Estimated by a model fitted to DFT

Task: estimate the ML-r²SCAN+rVV10 result for the C15 HfMo2(100)/monoclinic Y2MoO6(100) interface (remark: this method failed a lab check: work of separation).
Answer: work of separation 3.41 J/m^2